A fitted model's guesses for real and hypothetical materials (not calculations)

- ScPt (space group R3̄m, no. 166): ML-r2SCAN characteristic Debye temperature Θ 247 K
- SrGaMg₂O₆ (space group R3̄, no. 148): ML-r2SCAN characteristic Debye temperature Θ 468 K
- Mn₂YGe₂ (space group I4/mmm, no. 139): ML-r2SCAN characteristic Debye temperature Θ 363 K
- In₅As₃S₃ (space group Pmm2, no. 25): ML-r²SCAN+rVV10 characteristic Debye temperature Θ 197 K
- Si2BAsO8 (space group P-4): ML-r2SCAN characteristic Debye temperature Θ 479 K
- RuMnHf₂ (space group P4/mmm, no. 123): ML-r2SCAN characteristic Debye temperature Θ 327 K
- AlWDy (space group P6₃/mmc, no. 194): ML-r2SCAN characteristic Debye temperature Θ 301 K
- CuIrMg₄ (space group P6₂22, no. 180): ML-r2SCAN characteristic Debye temperature Θ 334 K
- Ti3La (space group I4/mmm): ML-r2SCAN characteristic Debye temperature Θ 263 K
- NiMnSnAs₂ (space group I4̄m2, no. 119): ML-r2SCAN characteristic Debye temperature Θ 260 K
- BaAgAu4Bi2 (space group P2/m): ML-r2SCAN characteristic Debye temperature Θ 123 K
- W₄MoNi₂Al (space group Fm3̄m, no. 225): ML-r2SCAN characteristic Debye temperature Θ 401 K
- Se₈H₁₀S₈P₂U (space group P2₁/c, no. 14): ML-r²SCAN+rVV10 characteristic Debye temperature Θ 170 K
- GaGeSn (space group P3̄m1, no. 164): ML-r²SCAN+rVV10 characteristic Debye temperature Θ 266 K
- Sn₂AuCuMg₂ (space group P3m1, no. 156): ML-r2SCAN characteristic Debye temperature Θ 250 K
- VLaSi (space group P4/nmm, no. 129): ML-r2SCAN characteristic Debye temperature Θ 283 K
- MgY₉CS₆ (space group P4/nmm, no. 129): ML-r2SCAN characteristic Debye temperature Θ 405 K
- WPt₃Fe₃Hf (space group P6̄m2, no. 187): ML-r2SCAN characteristic Debye temperature Θ 308 K
- C14H14O2S2 (space group P-1): ML-r²SCAN+rVV10 characteristic Debye temperature Θ 297 K
- ThAl₂Ca₃O₈ (space group P2₁, no. 4): ML-r2SCAN characteristic Debye temperature Θ 487 K
- GaZnMg (space group P6₃mc, no. 186): ML-r2SCAN characteristic Debye temperature Θ 327 K
- CdCa2Al (space group P4/mmm): ML-r2SCAN characteristic Debye temperature Θ 296 K
- SrNi13Mo2P5 (space group Cm): ML-r2SCAN characteristic Debye temperature Θ 453 K
- AuRh₅Zr₅Mg₆ (space group P3̄, no. 147): ML-r2SCAN characteristic Debye temperature Θ 287 K
- Ta20Si6Ge6BPd (space group C2): ML-r2SCAN characteristic Debye temperature Θ 386 K
- Al₂Sr₃P₄ (space group C2/c, no. 15): ML-r2SCAN characteristic Debye temperature Θ 363 K
- SnV₃P₆O₂₄ (space group C2/m, no. 12): ML-r2SCAN characteristic Debye temperature Θ 546 K
- BiLa6Te4 (space group Cmcm): ML-r2SCAN characteristic Debye temperature Θ 192 K
- Ni₅CaGe₂ (space group Immm, no. 71): ML-r2SCAN characteristic Debye temperature Θ 405 K
- CaSn2Sb2 (space group P4/mbm): ML-r²SCAN+rVV10 characteristic Debye temperature Θ 189 K
- Na3Si23 (space group Pm-3n): ML-r2SCAN characteristic Debye temperature Θ 580 K
- EuDyPS₄ (space group I4₁/acd, no. 142): ML-r2SCAN characteristic Debye temperature Θ 265 K